Output of a DFT surrogate for known or invented materials (not simulated directly):

PrRuGe [Pnma, no. 62] was studied in ML-r²SCAN, where its bulk modulus B_0 equals 111 GPa.
Within an ML model of a dielectric-dependent hybrid + SOC, an YScO3/SrTiO3 heterostructure, coherently strained to (001)-oriented NdGaO3 (remark: this method failed a lab check) is found to have a valence band step from SrTiO3 to YScO3 of -0.21 eV.